{"formula": "Cs7SbSe2", "sg": "Cmcm", "xc": "ML-HSE06+D3", "formation energy from the elements [eV atom⁻¹]": -0.92}
{"formula": "Sn2BiTe6", "sg": "C2/c", "xc": "ML-r2SCAN+rVV10", "formation energy from the elements [eV atom⁻¹]": -0.12}
{"formula": "TiNa2Se3", "sg": "C2/m", "xc": "ML-r2SCAN+rVV10", "formation energy from the elements [eV atom⁻¹]": -1.36}
{"formula": "Mg3Ta2N4", "sg": "Pmn21", "xc": "ML-DFT (r2SCAN)", "formation energy from the elements [eV atom⁻¹]": -1.18}